These calculated values have been blurred a little, so none is exact

Within approximate HSE06, C on Ga's site next to interstitial F in wurtzite GaN (P63mc) (remark: C_Ga–F_i(+2) can rearrange into a lower defect; C_Ga–F_i can rearrange into a lower defect; F_i can rearrange into a lower defect) is found to have a binding energy (positive if they attract) (C_Ga(+1) + F_i(+1) → C_Ga–F_i(+2)) of 0.73 eV.
Al on Hf's site next to Sr on Hf's site in HfO2 (Pca21) was studied in approximate HSE06 (remark: the host may rearrange around Al_Hf–Sr_Hf(0)), where its defect-pair binding energy for Al_Hf(0) + Sr_Hf(0) → Al_Hf–Sr_Hf(0) equals 0.68 eV.
Within approximate HSE06, a nearest-neighbor pair of N in place of one O atom and Mg at an Al site in α-Al2O3 (remark: Mg_Al–N_O(-2) is lower with its parts further apart) is found to have an energy gain upon Mg_Al(-1) + N_O(-1) → Mg_Al–N_O(-2) of -0.92 eV.
Within approximate HSE06, the first-neighbour pair formed by Zn at a site normally held by Si and Sn occupying one Si site in silicon is found to have a pair binding energy at total charge -2 of 0.4 eV.
The complex formed by substitutional P on the Si site and substitutional vanadium on the Si site in 4H-SiC was studied in approximate DFT-HSE06, where its E_bind (positive means attraction) for neutral defects equals 1.41 eV.
Within approximate HSE06, one Mg atom in place of a host Si atom next to one Al atom in place of a host Si atom in α-quartz SiO2 (remark: the host may rearrange around Al_Si–Mg_Si(+1); the host may rearrange around Mg_Si(+1); a lower state of Mg_Si(+1) may be missing) is found to have a binding energy for Al_Si(0) + Mg_Si(+1) → Al_Si–Mg_Si(+1) of 1.94 eV.